compound; symmetry; functional; rms electron group velocity at EF [×10⁵ m/s]
Cu5Pt4Ge; P-1; ML-r2SCAN; 7.01
SrTi3GeOs2Pd3; P3m1; ML-r2SCAN; 3.15
Ga5TiErGe5; P2/m; ML-r2SCAN; 5.52
La2Al5Cu3Ge3Rh2; Amm2; ML-r2SCAN; 4.48
TlCuYb; P-62m; ML-r2SCAN; 3.63
Ti3Si4PtC8; R-3m; ML-r2SCAN; 5.00
Ba4SiSI2; P2/m; ML-r2SCAN+rVV10; 2.32
Zn13Y; Fm-3c; ML-r2SCAN; 6.78
Sn3Pt2PdLa3; P-62m; ML-r2SCAN; 4.60
PtNi4La2Si3; P-4m2; ML-r2SCAN; 3.90
AuCa2P; Pmmn; ML-r2SCAN; 3.66
AlZn14Ag; Amm2; ML-r2SCAN; 12.5
Ga3Cu2Y; P6/mmm; ML-r2SCAN; 8.3
AuCoNb6; Pm-3; ML-r2SCAN; 2.23
Pd2BaSi; Pmmn; ML-r2SCAN; 6.24
Bi12Pd4Sr; Im-3; ML-r2SCAN+rVV10; 5.40